Output of a DFT surrogate.

Y2Cu4AuBi3 in No. 75
functional: ML-r2SCAN
plasma frequency: 2.91 eV

Ba4Si4Ni5Ge4Mo5 in No. 65
functional: ML-r2SCAN
plasma frequency: 2.00 eV